compound; symmetry; functional; remark; result
Mg3Mn5Hg2F30; Pm; ML-r2SCAN+U; -; high-frequency dielectric constant 2.63
hexagonal Ga₄Ni₃B₁₆P; #187; ML-DFT-r2SCAN; -; rigidity modulus 95 GPa
trigonal Ti₄As₃C(0001) slab; #162; ML-DFT-PBEsol; -; E_surf 1.61 J/m^2
PbSnO3/NaNbO3 on YInO3(001); -; an ML model of a dielectric-dependent hybrid + SOC; this method failed a lab check; hole barrier from PbSnO₃ into NaNbO₃ 0.39 eV